Within ML-r²SCAN+rVV10 with HSE06 band edges, Cs2TeCl6 (111) [Fm-3m] covered by RbCl (110) [Fm-3m] is found to have a valence band offset (film relative to the substrate) of -0.55 eV. Within ML-r²SCAN+rVV10, Li7CaSi8O7N9 (P1, #1) is found to have a shear modulus G of 85 GPa. RbTmO2 (0001) [R-3m] on a GeO2 (110) [P42/mnm] substrate was studied in ML-r²SCAN+rVV10 (remark: this method failed a lab check), where its interface separation energy equals 0.58 J/m². The (123) surface plane of Cu5Sb4S5 (Imm2, #44) was studied in ML-r2SCAN, where its surface energy per unit area equals 0.31 J/m². Within ML-r2SCAN, Mn3PtRh (Pm-3m, #221) is found to have an αV/3 at 300 K of 10.7 10⁻⁶/K. Zr on 3C-SiC(110) was studied in ML-r2SCAN, where its specific interfacial energy equals 0.51 J/m². CoSi2 (110) [Fm-3m] deposited on BN (100) [F-43m], fit 2 was studied in ML-r²SCAN+rVV10 with HSE06 band edges (remark: this method failed a lab check), where its n-type SBH equals 3.48 eV. Ti3Ca on amorphous ZrO2 was studied in ML-r2SCAN (remark: a learned potential made the glass; this method failed a lab check), where its effective metal work function equals 3.54 eV. Ag (110)/1L-ZrSe3 was studied in ML-r²SCAN+rVV10, where its work of separation without relaxation equals 1.18 J/m². The (211) surface plane of B2 TmTl was studied in ML-r2SCAN, where its surface energy per unit area equals 0.93 J/m². Within ML-r2SCAN, Zr3C2Sb2 (R-3m, #166) is found to have a plasma frequency ωp of 3.97 eV. In2AgAs4Au (C2/m, #12) was studied in ML-r2SCAN, where its plasma frequency ωp equals 4.06 eV.